Rough figures, taken from calculations and perturbed at random

approximate DFT-HSE06 gives the N$_{\mathrm{As}}$–O$_{\mathrm{As}}$ center in cubic gallium arsenide a binding energy (Fermi energy at mid-gap, energy released on pairing) of 0.54 eV.

approximate DFT-r2SCAN gives F$_{\mathrm{i}}$ migration in 4H-silicon carbide [P6$_{3}$mc, hexagonal] (q=-1) a migration barrier within the (0 0 1) plane of 2.47 eV.

approximate DFT-HSE06 predicts that the Ga$_{\mathrm{Si}}$–N$_{\mathrm{O}}$ center in α-quartz silica has a binding energy (neutral defects, energy released on pairing) of 1.72 eV.

approximate DFT-r2SCAN gives interstitial vanadium diffusion in zincblende cadmium telluride [F$\bar{4}$3m, cubic] (q=+2, unpaired electrons: 3) (remark: The search reached its limit of time before it had tried every likely hop, so a lower path is likelier than usual; By the program's test, r2SCAN's top is a crossing of two electronic states, and not a smooth saddle) a barrier to long-range migration in three dimensions of 0.84 eV.

approximate DFT-HSE06 predicts that the F$_{\mathrm{O}}$–Ti$_{\mathrm{Hf}}$ center in monoclinic hafnia [P2$_{1}$/c, monoclinic] has an acceptor level (-/0) above E$_{v}$ of 4.18 eV.

approximate DFT-HSE06 gives the Hf$_{\mathrm{Al}}$–N$_{\mathrm{O}}$ center in theta-aluminum oxide (remark: the host may rearrange around Hf_Al–N_O(+3)) a triple donor level (2+/3+) above E$_{v}$ of 0.37 eV.

approximate DFT-HSE06 predicts that the Be$_{\mathrm{Ga}}$–Si$_{\mathrm{Ga}}$ center in wurtzite gallium nitride [P6$_{3}$mc, hexagonal] has a binding energy (Be$_{\mathrm{Ga}}$′ + Si$_{\mathrm{Ga}}^{•}$ -> (Be$_{\mathrm{Ga}}$-Si$_{\mathrm{Ga}}$)$^{×}$, energy released on pairing) of 0.1 eV.

approximate DFT-HSE06 gives the Mo$_{\mathrm{In}}$–Zr$_{\mathrm{In}}$ center in c-indium(III) oxide a binding energy (neutral defects, energy released on pairing) of -0.67 eV.

approximate DFT-HSE06 gives Ga on Hf's site next to Mg on Hf's site in HfZrO4 [Pc] (an ordered alloy) (remark: the host may rearrange around Ga_Hf–Mg_Hf(+1); the host may rearrange around Mg_Hf(+1); a lower state of Mg_Hf(+1) may be missing) a binding energy (Ga$_{\mathrm{Hf}}^{×}$ + Mg$_{\mathrm{Hf}}^{•}$ -> (Ga$_{\mathrm{Hf}}$-Mg$_{\mathrm{Hf}}$)$^{•}$, energy released on pairing) of 1.34 eV.

approximate DFT-HSE06 gives the N$_{\mathrm{P}}$–V$_{\mathrm{P}}$ center in 3C-gallium phosphide (remark: N_P–v_P can rearrange into a lower defect; v_P can rearrange into a lower defect) a binding energy (N$_{\mathrm{P}}^{×}$ + V$_{\mathrm{P}}^{•••}$ -> (N$_{\mathrm{P}}$-V$_{\mathrm{P}}$)$^{•••}$, energy released on pairing) of 0.2 eV.

approximate DFT-HSE06 gives the Ta$_{\mathrm{Sn}}$–V$_{\mathrm{O}}$ center in rutile tin dioxide a binding energy (Ta$_{\mathrm{Sn}}^{•}$ + V$_{\mathrm{O}}^{••}$ -> (Ta$_{\mathrm{Sn}}$-V$_{\mathrm{O}}$)$^{•••}$, energy released on pairing) of -0.94 eV.

approximate DFT-HSE06 predicts that the W$_{\mathrm{In}}$–H$_{\mathrm{i}}$ center in IGZO [P2/m, monoclinic] (ordered alloy structure) has a binding energy (neutral defects, energy released on pairing) of -0.45 eV.

approximate DFT-r2SCAN gives V$_{\mathrm{O}}$-mediated Cl$_{\mathrm{O}}$ diffusion in garnet YAG [Ia$\bar{3}$d, cubic] (q=+3) a barrier to long-range migration in three dimensions of 2.25 eV.

approximate DFT-HSE06 predicts that the Ga$_{\mathrm{Mg}}$–Sc$_{\mathrm{Mg}}$ center in rocksalt magnesium oxide has a binding energy (Ga$_{\mathrm{Mg}}$′ + Sc$_{\mathrm{Mg}}^{×}$ -> (Ga$_{\mathrm{Mg}}$-Sc$_{\mathrm{Mg}}$)′, energy released on pairing) of 0.4 eV.

approximate DFT-HSE06 predicts that Zn on Al's site next to a vacancy of N in wurtzite AlN [P63mc] has a binding energy (Zn$_{\mathrm{Al}}$′ + V$_{\mathrm{N}}^{••}$ -> (Zn$_{\mathrm{Al}}$-V$_{\mathrm{N}}$)$^{•}$, energy released on pairing) of 2.31 eV.

approximate DFT-HSE06 gives N on O's site next to interstitial Zn in wurtzite ZnO [P63mc] a binding energy (N$_{\mathrm{O}}^{×}$ + Zn$_{\mathrm{i}}^{••}$ -> (N$_{\mathrm{O}}$-Zn$_{\mathrm{i}}$)$^{••}$, energy released on pairing) of 0.18 eV.

approximate DFT-HSE06 gives the V$_{\mathrm{O}}$–H$_{\mathrm{i}}$ center in monoclinic gallium(III) oxide (remark: the atom fills the vacancy) a binding energy (neutral defects, energy released on pairing) of 0.26 eV.

approximate DFT-HSE06 gives the N$_{\mathrm{O}}$–P$_{\mathrm{Ge}}$ center in alpha-quartz germania [P3$_{1}$21, trigonal] a binding energy (neutral defects, energy released on pairing) of 3.25 eV.

approximate DFT-r2SCAN gives In migration by the interstitial mechanism in YOF [R-3m] (rhombohedral, charge +1) a migration barrier within the (0 0 1) plane of 1.1 eV.